Estimates, from a fitted model

# ML-estimated C12 [GPa]; ML-estimated point of fusion [kelvin]; ML-estimated formation enthalpy [eV/atom]; ML-estimated thermal conductivity k [W/(cm K)]
Pd$_{0.96}$Au$_{0.04}$ (Fm$\bar{3}$m, no. 225): 168 1757 -0.02 0.63
Zr3Ge: 76 2024 -0.62 0.095
LaNi$_{4.1}$Mn$_{0.2275}$Fe$_{0.6825}$: 99 1417 -0.25 0.168
NaGa: 21.8 739 -0.17 0.068
Fe$_{0.8}$Te$_{0.2}$: 87 1301 0.00 0.087
FePb$_{0.15}$Si$_{1.85}$: 89 1481 -0.26 0.091
Ba$_{2}$MnO$_{4}$: 58 1761 -2.68 0.0165
AgHf$_{2}$: 65 1713 -0.10 0.287